Calculated results with some random noise added

| Formula | Symmetry | System | Method | Remark | -1/-3 level, VBM-referenced [eV] |
|---|---|---|---|---|---|
| monoclinic HfO2 | P21/c | 1NN complex of a vacancy on the Hf sublattice with F substituting for O | approximate HSE06 | the host may rearrange around F_O–v_Hf(-1) | 1.71 |